Surrogate-model predictions

ML-HSE06 run on wurtzite AlN (P63mc), Ag on the Al sublattice and the Ba-on-Al substitution side by side (remark: shallow levels aren't counted) finished: ε(0/-1) above the valence band maximum = 1.5 eV